crystal & space group & method & magnetization [T] \\
\hline
MnCo2Ga3 & P-3m1 & ML-r2SCAN & 0.420 \\
GdTi$_2$Ga$_4$ & I4/mmm, #139 & ML-r2SCAN & 0.399 \\